Estimated by a model fitted to DFT

Q: What does ML-predicted r²SCAN+rVV10 give for the hcp Os(10-11)/hexagonal Dy(10-11) interface?
A: The work of separation is 4.31 J/m².

Q: What does ML-predicted r²SCAN+rVV10 give for Fm-3m Pd(110) on Fd-3m ZnGa2O4(110) (remark: this method failed a lab check: work of separation)?
A: The work of separation is 1.5 J/m².

Task: estimate the ML-predicted r²SCAN+rVV10 result for R3m InSe(0001) on R-3m Sr2NBr(0001).
Answer: work of separation 0.16 J/m²

Q: What does ML-predicted r²SCAN+rVV10 give for the tetragonal TaAs(001)/cubic CdS(110) interface (remark: this method failed a lab check: work of separation)?
A: The work of separation is 1.93 J/m².

Task: estimate the ML-predicted r²SCAN+rVV10 result for the B2 YAg(110)/tetragonal CuAu(001) interface.
Answer: work of separation 3.06 J/m²

Q: What does ML-predicted r²SCAN+rVV10 give for the L10 NbIr(100)/cubic TiRu(111) interface?
A: The work of separation is 5.29 J/m².

Q: What does ML-predicted r²SCAN+rVV10 give for the Ca(001)/YOF(0001) interface (remark: this method failed a lab check: a work of adhesion's change between two substrates)?
A: The work of separation is 0.63 J/m².

Task: estimate the ML-predicted r²SCAN+rVV10 result for the Rh(001)/SrHfO<sub>3</sub>(001) interface (remark: this method failed a lab check: a work of adhesion's change between two substrates).
Answer: work of separation 1.69 J/m²

Q: What does ML-predicted r²SCAN+rVV10 give for the rhombohedral NaScO<sub>2</sub>(10-14)/cubic MgSe<sub>2</sub>(110) interface?
A: The work of separation is 0.67 J/m².

Task: estimate the ML-predicted r²SCAN+rVV10 result for P63/mmc Re(10-11) on Pnma Ca2SiO4(100) (remark: this method failed a lab check: work of separation).
Answer: work of separation 1.24 J/m²

Task: estimate the ML-predicted r²SCAN+rVV10 result for the fcc Rh(111)/ε-ZnO<sub>2</sub>H<sub>2</sub>(010) interface (remark: this method failed a lab check: work of separation).
Answer: work of separation 1.57 J/m²

Task: estimate the ML-predicted r²SCAN+rVV10 result for I4/m Ti5Se4(100) on Fd-3m Si(110) (remark: this method failed a lab check: work of separation).
Answer: work of separation 1.38 J/m²

Task: estimate the ML-predicted r²SCAN+rVV10 result for the rock-salt InTe(110)/cubic GaSb(110) interface (remark: this method failed a lab check: work of separation).
Answer: work of separation 0.8 J/m²

Task: estimate the ML-predicted r²SCAN+rVV10 result for the β-Mo<sub>2</sub>N(001)/cubic CaS(100) interface (remark: this method failed a lab check: work of separation).
Answer: work of separation 0.98 J/m²

Q: What does ML-predicted r²SCAN+rVV10 give for the cubic Pd<sub>16</sub>S<sub>7</sub>(110)/chalcopyrite ZnSnSb<sub>2</sub>(110) interface (remark: this method failed a lab check: work of separation)?
A: The work of separation is 2.18 J/m².

Task: estimate the ML-predicted r²SCAN+rVV10 result for the orthorhombic Co<sub>2</sub>Si(001)/hexagonal MgB<sub>2</sub>(10-10) interface.
Answer: work of separation 4.8 J/m²

Task: estimate the ML-predicted r²SCAN+rVV10 result for Ce(001) on ZnAl2O4(001) (spinel structure) (remark: this method failed a lab check: a work of adhesion's change between two substrates).
Answer: work of separation 1.79 J/m²

Q: What does ML-predicted r²SCAN+rVV10 give for the hexagonal Ru<sub>7</sub>B<sub>3</sub>(10-10)/hexagonal Co(10-11) interface?
A: The work of separation is 4.71 J/m².

Task: estimate the ML-predicted r²SCAN+rVV10 result for P63/mmc Ti(0001) on Fm-3m Au(100).
Answer: work of separation 4.34 J/m²

Q: What does ML-predicted r²SCAN+rVV10 give for the hexagonal Nb<sub>4</sub>AlC<sub>3</sub>(0001)/monoclinic Nb<sub>2</sub>Se(001) interface?
A: The work of separation is 2.55 J/m².

Task: estimate the ML-predicted r²SCAN+rVV10 result for the α-Pt<sub>2</sub>Si(112)/rock-salt LiI(100) interface (remark: this method failed a lab check: work of separation).
Answer: work of separation 0.56 J/m²

Q: What does ML-predicted r²SCAN+rVV10 give for the orthorhombic ZnGeN<sub>2</sub>(010)/monoclinic HfSe<sub>3</sub>(001) interface?
A: The work of separation is 0.35 J/m².

Q: What does ML-predicted r²SCAN+rVV10 give for the cubic RhSi(100)/TiSi<sub>2</sub>(111) (Fddd) interface?
A: The work of separation is 2.52 J/m².

Q: What does ML-predicted r²SCAN+rVV10 give for the orthorhombic CaCl<sub>2</sub>(010)/monoclinic Sc<sub>2</sub>Si<sub>2</sub>O<sub>7</sub>(110) interface?
A: The work of separation is 0.51 J/m².

Q: What does ML-predicted r²SCAN+rVV10 give for Imm2 Cu2SnTe3(010) on Pm-3m RbCaF3(110) (remark: this method failed a lab check: work of separation)?
A: The work of separation is 0.52 J/m².

Q: What does ML-predicted r²SCAN+rVV10 give for the cubic FeRh(110)/orthorhombic BaPd(111) interface?
A: The work of separation is 2.1 J/m².

Task: estimate the ML-predicted r²SCAN+rVV10 result for the orthorhombic SrH<sub>2</sub>(011)/hexagonal MnTe(10-10) interface.
Answer: work of separation 1.05 J/m²

Task: estimate the ML-predicted r²SCAN+rVV10 result for the bcc Na(110)/tetragonal W<sub>5</sub>Si<sub>3</sub>(101) interface.
Answer: work of separation 1.49 J/m²

Q: What does ML-predicted r²SCAN+rVV10 give for the hexagonal CuScO<sub>2</sub>(10-10)/trigonal SnSe<sub>2</sub>(0001) interface?
A: The work of separation is 0.4 J/m².

Task: estimate the ML-predicted r²SCAN+rVV10 result for the AlB2-type ThNi<sub>2</sub>(10-11)/cubic LaRu<sub>2</sub>(110) interface.
Answer: work of separation 3.42 J/m²

Task: estimate the ML-predicted r²SCAN+rVV10 result for the tetragonal CuAl<sub>2</sub>(110)/trigonal MgO<sub>2</sub>H<sub>2</sub>(0001) interface (remark: this method failed a lab check: work of separation).
Answer: work of separation 0.77 J/m²

Q: What does ML-predicted r²SCAN+rVV10 give for the columbite CaNb<sub>2</sub>O<sub>6</sub>(010)/tetragonal HfO<sub>2</sub>(100) interface?
A: The work of separation is 1.91 J/m².